Calculated results with some random noise added

Ge at a Ga site paired with Ti replacing a Ga atom in beta-Ga2O3 [C2/m] was studied in approximate HSE06, where its binding energy, neutral complex from neutral partners equals 0.42 eV.

Within approximate r2SCAN, H(i) in Ta (bcc) is found to have a diffusion barrier (in all three dimensions) of 0.65 eV.

The nearest-neighbour configuration of C substituting for Si and As on the Si sublattice in 4H-SiC was studied in approximate HSE06, where its complex binding energy with E_F at mid-gap equals 0.14 eV.

The Mn_Ga-Zn_Ga pair in wurtzite GaN was studied in approximate HSE06, where its thermodynamic charge transition level (-1/-2) from the valence band equals 1.98 eV.

A single Se atom replacing S directly beside Ta substituting for Mo in 2H-MoS2 [P63/mmc] was studied in approximate HSE06, where its equilibrium binding energy at mid-gap equals -0.24 eV.

Within approximate HSE06, Cu_i(+1) in GeO2 [P3121] (α-quartz) is found to have a migration energy (along [0 0 1]) of 0.28 eV.

Within approximate HSE06, the N-on-O substitution adjacent to Sc at a site normally held by Hf in HfZrO4 [Pc] (an ordered alloy) is found to have a binding energy of the pair in charge state +2 of 0.86 eV.

A nearest-neighbor pair of a vacant O site and a missing Hf atom in HfSiO4 [I41/amd] was studied in approximate HSE06 (remark: v_Hf(-4) may not be converged), where its binding energy (positive if they attract) (v_Hf(-4) + v_O(+2) → v_Hf–v_O(-2)) equals 3.94 eV.

In on Hf's site next to Si on Hf's site in monoclinic HfO2 [P21/c] was studied in approximate HSE06 (remark: the host may rearrange around In_Hf–Si_Hf(+1); the host may rearrange around In_Hf–Si_Hf(+2)), where its transition level above valence band (+2/+1) equals 0.2 eV.

A nearest-neighbor pair of a missing P atom and O at a P site in zinc-blende InP was studied in approximate HSE06 (remark: the host may rearrange around O_P–v_P(+2)), where its binding energy (Fermi level at the valence band's top) equals -0.51 eV.

Within approximate HSE06, Al at a site normally held by Si adjacent to C at a site normally held by Si in α-quartz SiO2 is found to have a complex binding energy, Al_Si(0) + C_Si(+1) → Al_Si–C_Si(+1) of 0.88 eV.

A B_Mg substitution next to a titanium atom occupying a magnesium site in B1 MgO was studied in approximate HSE06 (remark: B_Mg–Ti_Mg can rearrange into a lower defect), where its energy of the +1/0 transition below the conduction band bottom equals 0.65 eV.